Machine-learning estimates, not calculations

estimated HSE06 predicts that Nb on Hf's site next to Sc on Hf's site in polar orthorhombic HfO2 (remark: shallow levels aren't counted) has a ε(-4/-5) referenced to the valence band edge of 5.97 eV.
ML-estimated HSE06 predicts that an extra Co atom between lattice sites and the I_O substitutional defect side by side in monoclinic ZrO2 (remark: shallow levels aren't counted) has a thermodynamic charge transition level (0/-1) from the valence band of 4.75 eV.
surrogate HSE06 predicts that the Si_Al-Zn_Al complex in wurtzite AlN [P63mc] has a binding energy of the complex formed via Si_Al(+1) + Zn_Al(-1) → Si_Al–Zn_Al(0) of 0.64 eV.
ML-estimated HSE06 gives the Li_i defect and one C atom in place of a host O atom side by side in alpha-quartz SiO2 (remark: shallow levels aren't counted) a transition level for +3/+2 relative to the VBM of 1.06 eV.
estimated HSE06 gives Na in place of one Ga atom next to a V_N vacancy in wurtzite GaN [P63mc] a neutral complex dissociation energy of 4.78 eV.
surrogate HSE06 gives Cl at a site normally held by C next to a single K interstitial in 4H-SiC [P63mc] (remark: shallow levels aren't counted) a transition level above valence band (+2/+1) of 2.03 eV.
ML-predicted HSE06 predicts that the nearest-neighbour configuration of one Te atom in place of a host Si atom and the F_Si substitutional defect in diamond cubic Si [Fd-3m] has a E_B (neutral) of 2.67 eV.
surrogate HSE06 gives a V_Hf vacancy beside magnesium in place of one hafnium atom in HfZrO4 [Pc] (an ordered alloy) a binding energy (positive if they attract) (Mg_Hf(-1) + v_Hf(0) → Mg_Hf–v_Hf(-1)) of 1.23 eV.
ML-HSE06 gives the +2 state of the Au interstitial in HfSiO4 (zircon-type) a migration barrier of 0.55 eV.
surrogate HSE06 gives the P_Be-Sc_Be pair in wurtzite BeO (remark: shallow levels aren't counted) a (+4/+2) level measured from the valence band maximum of 2.42 eV.
surrogate HSE06 predicts that the O_C-W_C pair in diamond has a neutral-state association energy of 5.56 eV.
ML-estimated HSE06 predicts that an interstitial Li atom directly beside H at an interstitial site in beta-Ga2O3 [C2/m] (remark: shallow levels aren't counted) has a charge transition level (+2/0) below the conduction band minimum of 0.12 eV.
ML-predicted HSE06 gives a complex of B replacing an In atom and substitutional Hf on the In sublattice in c-In2O3 a binding energy (positive if they attract) (B_In(+1) + Hf_In(+1) → B_In–Hf_In(+2)) of -0.04 eV.
ML-estimated HSE06 predicts that a pair made of an interstitial vanadium atom and antisite Si on the N sublattice in beta-trisilicon tetranitride has an E_bind ((Si_N-vanadium_i)^× formed from Si_N′ + vanadium_i^•, energy released on pairing) of 2.17 eV.
estimated HSE06 predicts that B on Sr's site next to Cd on Ti's site in tetragonal SrTiO3 [I4/mcm] (remark: shallow levels aren't counted) has an energy of the -1/-3 transition above the valence band top of 3.28 eV.
ML-HSE06 gives the first-neighbour pair formed by a single As atom replacing Se and a single F atom replacing Se in 2H-WSe2 an energy gain upon As_Se(-1) + F_Se(0) → As_Se–F_Se(-1) of 0.2 eV.